Task: estimate the ML-r²SCAN result for NiHf3S6 (P31m).
Answer: ω_max 375 cm-1

Q: What does ML-r²SCAN give for CaCrO4 (P2/c)?
A: The ω_max is 1022 cm-1.

Task: estimate the ML-r²SCAN result for Ba2CaB2S6 (C2/m).
Answer: ω_max 905 cm-1

Q: What does ML-r²SCAN+U+rVV10 give for CaCoP2F15 (P-1)?
A: The ω_max is 966 cm-1.

Q: What does ML-r²SCAN give for Ti3NiRu3O10 (F222)?
A: The ω_max is 732 cm-1.

Task: estimate the ML-r²SCAN result for AuInS2 (P63/mmc).
Answer: ω_max 412 cm-1

Task: estimate the ML-r²SCAN result for RuNi4 (I4/m).
Answer: ω_max 283 cm-1

Q: What does ML-r²SCAN give for Zn2MgGa (Fm-3m)?
A: The ω_max is 241 cm-1.

Q: What does ML-r²SCAN give for Y2BiOsO8 (P-1)?
A: The ω_max is 790 cm-1.

Q: What does ML-r²SCAN give for Ti2GeRh3 (Pmmn)?
A: The ω_max is 296 cm-1.

Q: What does ML-r²SCAN+U give for CaTaWO6 (P42nm)?
A: The ω_max is 888 cm-1.

Q: What does ML-r²SCAN+U give for BaV(PO4)2 (P-3)?
A: The ω_max is 1200 cm-1.

Task: estimate the ML-r²SCAN+U result for MnB4O7 (P21/m).
Answer: ω_max 1362 cm-1

Task: estimate the ML-r²SCAN+rVV10 result for Sr5SSe4 (I4).
Answer: ω_max 240 cm-1

Task: estimate the ML-r²SCAN+U result for YCoCuBiO6 (P-1).
Answer: ω_max 644 cm-1

Q: What does ML-r²SCAN give for Sr2FeTaO6 (C2/m)?
A: The ω_max is 828 cm-1.

Task: estimate the ML-r²SCAN+U result for Sc2AlVN6 (R3).
Answer: ω_max 904 cm-1

Task: estimate the ML-r²SCAN result for CuScOSe (P4/nmm).
Answer: ω_max 648 cm-1

Q: What does ML-r²SCAN+rVV10 give for BaAgScTe3 (P21/m)?
A: The ω_max is 235 cm-1.

Task: estimate the ML-r²SCAN+rVV10 result for Nd6N3S4Cl (Pnma).
Answer: ω_max 613 cm-1

Task: estimate the ML-r²SCAN result for Mn3Al3VSb (Pmm2).
Answer: ω_max 368 cm-1

Q: What does ML-r²SCAN+rVV10 give for SrMg3Sc3Ag3Te10 (Pmmn)?
A: The ω_max is 273 cm-1.

Task: estimate the ML-r²SCAN result for SrBi2O4 (I41).
Answer: ω_max 608 cm-1

Task: estimate the ML-r²SCAN+U result for SrTiV12O21 (Fmm2).
Answer: ω_max 733 cm-1